Surrogate-model predictions

| Compound | Symmetry | System | Theory | Remark | Result |
|---|---|---|---|---|---|
| InGaZnO4 | No. 10 | nearest-neighbor Zn_i–Y_Ga pair, an ordered alloy | surrogate HSE06 | - | Eb ((Y_Ga-Zn_i)^{2+} formed from Y_Ga^{0} + Zn_i^{2+}, energy cost of separating the pair) 0.33 eV |
| GaP | - | nearest-neighbor Si_Ga–Ni_Ga pair | ML-HSE06 | - | Eb (p-type limit, EF = Ev, energy cost of separating the pair) 0.02 eV |
| rhombohedral LaAlO3 | - | Ca diffusing interstitially, q=+2 | estimated r²SCAN | - | migration barrier 1.42 eV |
| ordered Hf0.5Zr0.5O2 | No. 7 | nearest-neighbor V_Hf–Sc_Zr pair, an ordered alloy | surrogate HSE06 | - | Eb ((Sc_Zr-V_Hf)^{5-} formed from Sc_Zr^{-} + V_Hf^{4-}, energy cost of separating the pair) -0.49 eV |
| corundum Al2O3 | - | W diffusing interstitially, q=+3 | estimated r²SCAN | - | migration barrier 3.62 eV |
| diamond cubic Si | Fd-3m | S on Si's site next to interstitial Cr | ML-estimated HSE06 | shallow levels aren't counted | (+/2+) thermodynamic transition level above the valence band edge 0.1 eV |
| rutile TiO2 | P42/mnm | Al on Ti's site next to Na on Ti's site | ML-estimated HSE06 | - | Eb (neutral defects, energy cost of separating the pair) 0.6 eV |
| 4H-SiC | - | nearest-neighbor Sc_C–Ge_Si pair | ML-estimated HSE06 | shallow levels aren't counted | (0/+) thermodynamic transition level above the valence band edge 1.19 eV |
| C | Fd-3m | Te on C's site next to interstitial C | ML-predicted HSE06 | - | Eb ((Te_C-C_i)^{+} formed from Te_C^{+} + C_i^{0}, energy cost of separating the pair) 3.62 eV |
| cubic Sc2O3 | Ia-3 | Lu on Sc's site next to interstitial C | surrogate HSE06 | shallow levels aren't counted | (-/0) thermodynamic transition level above the valence band edge 3.93 eV |
| monoclinic Ga2O3 | - | nearest-neighbor Zn_Ga–W_Ga pair | ML-estimated HSE06 | shallow levels aren't counted | (-/0) thermodynamic transition level above the valence band edge 3.97 eV |
| cubic Y2O3 | Ia-3 | Zr on Y's site next to interstitial Cu | surrogate HSE06 | - | Eb (neutral defects, energy cost of separating the pair) 1.17 eV |
| α-quartz SiO2 | P3221 | C on Si's site next to Fe on Si's site | ML-HSE06 | shallow levels aren't counted | (-/0) thermodynamic transition level above the valence band edge 2.4 eV |
| cuprite Cu2O | - | W diffusing interstitially, q=+4 | ML-r²SCAN | - | migration barrier 1.17 eV |
| Si2N2O | Cmc21 | Ca on Si's site next to P on Si's site | ML-HSE06 | shallow levels aren't counted | (+/2+) thermodynamic transition level below the conduction band edge 6.55 eV |
| monoclinic ZrO2 | No. 14 | nearest-neighbor Cu_i–N_O pair | surrogate HSE06 | shallow levels aren't counted | (2-/0) thermodynamic transition level above the valence band edge 4.9 eV |
| AlN | - | nearest-neighbor C_i–Fe_Al pair | ML-predicted HSE06 | shallow levels aren't counted | (-/0) thermodynamic transition level above the valence band edge 3.14 eV |
| monoclinic HfO2 | - | nearest-neighbor Ti_Hf–Nb_Hf pair | estimated HSE06 | shallow levels aren't counted | (3-/2-) thermodynamic transition level above the valence band edge 5.49 eV |
| GaN | - | nearest-neighbor Ga_i–Ga_i pair | estimated HSE06 | shallow levels aren't counted | (0/+) thermodynamic transition level above the valence band edge 2.83 eV |
| AlAs | - | nearest-neighbor V_Al–B_Al pair | estimated HSE06 | - | Eb ((B_Al-V_Al)^{-} formed from B_Al^{0} + V_Al^{-}, energy cost of separating the pair) 0.14 eV |
| rutile SnO2 | - | nearest-neighbor V_Sn–Ti_Sn pair | estimated HSE06 | - | Eb (p-type limit, EF = Ev, energy cost of separating the pair) 1.77 eV |
| zinc blende Si0.5Ge0.5 | - | nearest-neighbor La_Si–In_Ge pair, an ordered alloy | estimated HSE06 | - | Eb ((In_Ge-La_Si)^{2-} formed from In_Ge^{-} + La_Si^{-}, energy cost of separating the pair) -0.35 eV |
| GaAs | F-43m | Mn migration by the interstitial mechanism, zinc-blende, charge 0 | ML-estimated r²SCAN | - | migration barrier 0.41 eV |
| α-quartz GeO2 | No. 152 | nearest-neighbor Li_i–Be_Ge pair | ML-HSE06 | - | Eb ((Be_Ge-Li_i)^{+} formed from Be_Ge^{0} + Li_i^{+}, energy cost of separating the pair) 0.68 eV |